Estimates, from a fitted model

ML-estimated Vickers hardness [GPa]
Ce0.9Nd0.1 is 0.35
GdMn6Ga0.28Ge5.72 is 6.9
Al1 S6 Ta3 is 6.9
Co2Ge3 is 7.5
MgB1.87C0.13 is 17
Hg1 La1 S3 Sr1 is 2.0
Mg2Ge0.45Si0.55 is 5.2
Nb9.94Ni3.06 is 7.3